Estimates, from a fitted model

# ML-estimated ΔH_f [eV per atom]; ML-estimated room-temperature thermal conductivity [W m⁻¹ K⁻¹]
HoSe3: -1.31 10.6
Ag0.8633B2Se0.0267: 0.05 25.3
MgAs2: -0.41 3.98
Ga2Ta: -0.21 13.6
Gd0.2Bi0.8FeO3: -1.75 2.35
Fe5O12Yb3: -2.49 5.2
Li2Se2 (Immm): -1.03 1.61
HfAl1.86Zn1.14: -0.44 55